ML estimates for possibly hypothetical materials

Calculations on the Ge–GaAs1−xPx (x = 0.1875) heterointerface, pseudomorphic on GaAs(001) with ML-HSE06+SOC (remark: this method failed a lab check) yield a valence band offset E_v(Ge) − E_v(GaAs0.8125P0.1875) of 0.62 eV. Calculations on a neutral V_C center in Zr7Si4C4 (Immm, no. 71) (at the C-rich extreme) with ML-DFT (r2SCAN) yield a ΔE_f of 1.77 eV. Calculations on CsN3H (P1, no. 1) with ML-hybrid DFT (HSE06) (remark: without LO-TO splitting) yield an ω_max(Γ) of 3372 cm-1. Calculations on the (112) Co2B surface (I4/mcm, no. 140) with ML-DFT (r2SCAN) yield an E_surf of 2.76 J m⁻². Calculations on an isolated V solute atom in P (R-3m, no. 166) with ML-r2SCAN+rVV10 yield a solution energy relative to the elemental solute of -0.10 eV. Calculations on 413 MAX phase AlTi4N3(0001) on top of hexagonal La(0001) with ML-r2SCAN+rVV10 (remark: this method failed a lab check) yield a separation work of 2.98 J m⁻². With ML-DFT (r2SCAN), we obtain for the (101) HfCoZn surface (Imma, no. 74) a work function Φ of 3.73 eV. Calculations on the (010) SnBrF surface (P21, no. 4) (from the bulk band edges) with ML-hybrid DFT (HSE06) yield an ionization potential (IP) of 6.67 eV. Calculations on amorphous Si90Lu10 oxide with ML-r2SCAN with HSE06's shift (remark: a learned potential made the glass; this method failed a lab check) yield a predicted E_g (Tauc) of 6.91 eV. With ML-r2SCAN+rVV10, we obtain for GeSi15C16 (Pmm2) an incompressibility of 228 GPa. Calculations on LiHgInTe3 (Cm, no. 8) (T/K = 300) with ML-r2SCAN+rVV10 yield a monoisotopic lattice thermal conductivity of 1.05 W m⁻¹ K⁻¹. With ML-r2SCAN+U+rVV10, we obtain for BeCu4GeO8 (P42/mnm) an enthalpy of formation of -1.20 eV atom⁻¹. Calculations on ScSb3O6 (P21) with ML-r2SCAN+rVV10 yield a predicted energy band gap of 2.68 eV. With ML-DFT (r2SCAN), we obtain for TiGeO4 (F-43m) an average LTC at 300 K excluding isotope scattering, from r2SCAN Boltzmann transport calculations of 5.3 W m⁻¹ K⁻¹. With an ML model of a dielectric-dependent hybrid+SOC, we obtain for the BaZrxGe1−xO3 (x = 0.25)–KTaxSb1−xO3 (x = 0.25) heterointerface, pseudomorphic on PbSnO3(001) (remark: this method failed a lab check) a conduction band offset E_c(KTa0.25Sb0.75O3) − E_c(BaZr0.25Ge0.75O3) of -1.35 eV. With ML-r2SCAN+rVV10, we obtain for C17H9F4N (P-1, no. 2) a modulus of rigidity of 5.2 GPa. Calculations on anti-bixbyite Mg3P2(110) deposited on rhombohedral KErS2(10-14) with ML-r2SCAN+rVV10 with HSE06 band edges (remark: 4f levels left out) yield a valence band offset E_v(Mg3P2) − E_v(KErS2) of 0.95 eV. Calculations on NbMoGe2Sb2 (Pmma, no. 51) with ML-r2SCAN+rVV10 yield a modulus of rigidity of 89 GPa. Calculations on P4132 Mo3Al2C(100) on Cc Ga2Se3(010) with ML-r2SCAN+rVV10 (remark: this method failed a lab check) yield a separation work of 1.81 J m⁻². With ML-r2SCAN+rVV10, we obtain for bcc Nb(111) on top of monoclinic BaBiO3(10-1) (remark: this method failed a lab check) a separation work of 4.66 J m⁻². With an ML model of a dielectric-dependent hybrid+SOC, we obtain for the BiAlxSc1−xO3 (x = 0.5)–CaHfO3 heterointerface, pseudomorphic on KTa0.5Nb0.5O3(001) (remark: this method failed a lab check) a conduction band offset E_c(CaHfO3) − E_c(BiAl0.5Sc0.5O3) of 2.36 eV. Calculations on a stack with a mixed oxide of europium (75%) and yttrium (25%) between amorphous SiO2 and amorphous HfO2 with ML-DFT (r2SCAN) (remark: a learned potential made the glass; this method failed a lab check; the HfO2 is largely crystalline) yield a gate threshold voltage shift of -0.404 V. Calculations on V3Si on 4H-SiC(0001) with ML-DFT (r2SCAN) yield an interfacial energy of 2.05 J m⁻². Calculations on the Al(Ir) alloy at 450 K with ML-DFT (r2SCAN) yield a segregation free energy at grain boundaries (ΔF_seg) of -0.63 eV. With ML-r2SCAN+U+rVV10, we obtain for Cs2MgV8Ge16O46 (P1) an enthalpy of formation of -2.10 eV atom⁻¹. Calculations on ScMgAlS4 (Imma, no. 74) with ML-DFT (r2SCAN) yield a hole effective mass of 0.99 m_e. With ML-r2SCAN+rVV10, we obtain for a-B60C16Zn24 (ρ = 1.946 g/cm³) (remark: a learned potential made the glass) a ΔE_f of 0.33 eV atom⁻¹. With an ML model of a dielectric-dependent hybrid+SOC, we obtain for the PbTiO3–BaTiO3 heterointerface, pseudomorphic on LaScO3(001) (remark: this method failed a lab check) a valence band offset E_v(PbTiO3) − E_v(BaTiO3) of 0.80 eV. With ML-r2SCAN with HSE06 band edges, we obtain for a P_Si center in RuSi (P213, no. 198) (remark: further charges may be stable) a (0/1-) acceptor level above the valence band of 0.74 eV. Calculations on a Ta2AlC/Si(111) Schottky contact, with interfacial N with ML-r2SCAN with HSE06 band edges (remark: this method failed a lab check) yield a barrier height Φ_Bn of 0.36 eV. With ML-r2SCAN+rVV10, we obtain for rhombohedral CdCl2(0001) on top of rhombohedral RbLuS2(0001) (remark: this method failed a lab check) a separation work of 0.23 J m⁻². With ML-DFT (r2SCAN), we obtain for the (10-10) V30BeIn4CBi18 surface (P-31m, no. 162) a work function Φ of 4.24 eV.